1. Al2In2Te3Se3 in P21/c, neutral Te vacancy, Te-rich: ML-DFT (r2SCAN) defect formation energy 1.74 eV
2. LiTaO3 in R3c, neutral O vacancy, O-rich: ML-DFT (r2SCAN) defect formation energy 6.91 eV
3. Ga3La2Ca in Amm2, neutral Ga vacancy defect, Ga-rich chemical potentials: ML-DFT (r2SCAN) defect formation energy 1.69 eV
4. NpLa2Rb3Se6 in R-3m, neutral Np vacancy defect, Np-rich chemical potentials: ML-r2SCAN+rVV10 defect formation energy 4.17 eV
5. ordered Zn0.2Cd0.8Te in I-4m2, neutral Te vacancy defect, Te-rich chemical potentials: ML-r2SCAN+rVV10 defect formation energy 2.67 eV
6. PtPd2Zn2Pr3 in P4/mmm, neutral Zn vacancy defect, Zn-rich chemical potentials: ML-DFT (r2SCAN) defect formation energy 1.14 eV
7. Li5W7N12 in C2/m, neutral N vacancy, N-rich: ML-DFT (r2SCAN) defect formation energy 1.56 eV
8. Ni21Tc2Er2Ge2B6 in P4mm, neutral Ni vacancy defect, Ni-rich chemical potentials: ML-DFT (r2SCAN) defect formation energy 0.72 eV
9. cadmium arsenate in P-1, neutral Cd vacancy defect, Cd-rich chemical potentials: ML-DFT (r2SCAN) defect formation energy 6.15 eV
10. ordered GeTe0.75S0.25 in P-1, neutral S vacancy defect, S-rich chemical potentials: ML-r2SCAN+rVV10 defect formation energy 2.18 eV
11. ReGa2Si in P42/n, neutral Re vacancy, Re-rich: ML-DFT (r2SCAN) defect formation energy 2.55 eV
12. CrTiC2 in R-3m, neutral C vacancy defect, C-rich chemical potentials: ML-DFT (r2SCAN) defect formation energy -0.19 eV